## orthorhombic SmLiGeO4 (Pbcn, No. 60)
ML-r²SCAN results
electronic dielectric constant: 3.5